# Approximate values from a learned model for possibly hypothetical materials

Crystal  Functional  Remark  n-type barrier height [eV]
TiB<sub>2</sub>/Si(110) interface  ML-r²SCAN with HSE06 band edges  this method failed a lab check  0.46
PtAl<sub>2</sub>/CdZnTe<sub>2</sub>(001) interface  ML-r²SCAN with HSE06 band edges  this method failed a lab check  0.69
TiRu/H-terminated diamond(111) interface  ML-r²SCAN with HSE06 band edges  this method failed a lab check  4.43
CoSn2 on InP(001)  ML-r²SCAN with HSE06 band edges  this method failed a lab check  0.38
PdSi/AlGaN<sub>2</sub>(0001) interface  ML-r²SCAN with HSE06 band edges  this method failed a lab check  1.69
YRh on AlGaN2(0001)  ML-r²SCAN with HSE06 band edges  this method failed a lab check  1.29
Ca<sub>2</sub>In/β-Ga<sub>2</sub>O<sub>3</sub>(001) interface  ML-r²SCAN with HSE06 band edges  this method failed a lab check  -0.01
LaGa2 on β-Ga2O3(001)  ML-r²SCAN with HSE06 band edges  this method failed a lab check  -0.01
TaGe2 on 3C-SiC(001)  ML-r²SCAN with HSE06 band edges  this method failed a lab check  0.49
Sc<sub>3</sub>Si<sub>5</sub>/c-BN(001) interface  ML-r²SCAN with HSE06 band edges  this method failed a lab check  3.20
HfPd<sub>3</sub>/AlSb(001) interface  ML-r²SCAN with HSE06 band edges  this method failed a lab check  1.02
Ti<sub>2</sub>Ga<sub>3</sub>/3C-SiC(001) interface  ML-r²SCAN with HSE06 band edges  this method failed a lab check  0.36
HfNi<sub>2</sub>Si<sub>2</sub>/AlN(0001) interface  ML-r²SCAN with HSE06 band edges  this method failed a lab check  2.41
ScCu on Si(111)  ML-r²SCAN with HSE06 band edges  this method failed a lab check  0.15
Pd<sub>2</sub>Ge/SiGe(110) interface  ML-r²SCAN with HSE06 band edges  this method failed a lab check  0.73
YB12 on 3C-SiC(001)  ML-r²SCAN with HSE06 band edges  this method failed a lab check  0.48